The numbers that follow are not calculations or measurements: all are machine-learned estimates of what the specified method would give. Some random noise has been added.

Turning to interstitial S attached to the Sn3V complex in elemental silicon, the ML-HSE06 attachment energy (one extra neutral interstitial joining a neutral cluster, positive if bound) amounts to 4.03 eV.
In this work, the interstitial-to-cluster binding energy for diamond cubic Si (Fd-3m) containing the Cl interstitial attached to the Ga4V complex (remark: all defects neutral) at the ML-HSE06 level is 5.4 eV.
The ML-HSE06 binding energy (positive if they attract) (between neutral defects) for Cl on Si's site next to Sc on Si's site in diamond cubic Si (Fd-3m) is 3.63 eV.
We consider Al on Ge's site next to Pd on Ge's site in diamond-cubic Ge (Fd-3m), for which the ML-HSE06 binding energy (positive if they attract) (between neutral defects) is 0.54 eV.
As for a nickel–copper defect pair (Ni_Si–Cu_Si) in zinc-blende GeSi (ordered arrangement of the alloy atoms), the binding energy of the complex (positive means attraction) for neutral defects with ML-HSE06 comes out at 0.7 eV.
Within the ML-HSE06 approximation, the interstitial-to-cluster binding energy for the defect in diamond-cubic Ge (Fd-3m) made by adding a single Nb interstitial to the Ga3V complex (remark: all defects neutral) takes the value 2.9 eV.
The total association energy (energy released when the vacancy and all dopants come together, all species neutral) that ML-HSE06 assigns to a vacancy with two Be and one Se on neighbouring lattice sites in germanium (Ge) is about 3.91 eV.
Here the incremental binding energy (separate cluster and interstitial minus the combined complex, all neutral) for the defect in Si-I made by adding a single Pd interstitial to a dopant-vacancy complex of composition P2V is given by ML-HSE06 as about 3.7 eV.
For a defect pair of a zirconium interstitial defect and substitutional arsenic on the silicon site in zinc-blende GeSi (compositionally ordered alloy), ML-HSE06 gives the binding energy (positive if they attract) (between neutral defects) as 0.14 eV.
ML-HSE06 predicts the pair binding energy for neutral pair from neutral constituents (energy cost of separating the pair) for Ga on Ge's site next to interstitial Pd in zinc-blende SiGe (F-43m, an ordered alloy) to be 1.6 eV.
Going by ML-HSE06, the binding energy (positive if they attract) (between neutral defects) for the Mg–B complex (Mg$_\text{Si}$–B$_\text{Si}$) in diamond cubic silicon (#227) should be about 0.53 eV.
Estimated E$_{bind}$ (> 0 is attractive) for neutral defects for a pair made of C in an interstitial position and Ru in an interstitial position in Ge (germanium) (ML-HSE06): 1.6 eV.
In the case of the (Mn<sub>Ge</sub>–Li<sub>i</sub>) defect complex in zinc-blende SiGe (F-43m, chemically ordered alloy), the pairing energy (positive = bound) for neutral pair from neutral constituents from ML-HSE06 is 1.75 eV.
Method: ML-HSE06; property: incremental binding energy (separate cluster and interstitial minus the combined complex, all neutral); structure: the S interstitial added to a cluster of one Se substituted next to a vacancy in α-Ge; value: 3.1 eV.
With ML-HSE06, the binding energy (positive if they attract) (between neutral defects) for La on Ge's site next to interstitial Pd in zinc-blende SiGe (F-43m, an ordered alloy) is 2.2 eV.
The complex binding energy (neutral pair from neutral constituents, energy released on pairing) obtained with ML-HSE06 for the F-Pd pair (FSi–PdGe) in zinc-blende Si0.5Ge0.5 (modeled as an ordered alloy) is about 1.88 eV.
The entry for an extra vanadium atom between lattice sites added to a vacancy decorated with four Mg on adjacent substitutional sites in diamond-cubic germanium records the ML-HSE06 interstitial trapping energy (energy before capture minus energy after, neutral charge states throughout) as 2.6 eV.
We report the ML-HSE06 binding energy Eb for neutral defects (positive if bound) for an yttrium-on-silicon substitution paired with an aluminum-on-germanium substitution (YSi–AlGe) in zinc-blende SiGe (ordered alloy) as about 0.9 eV.
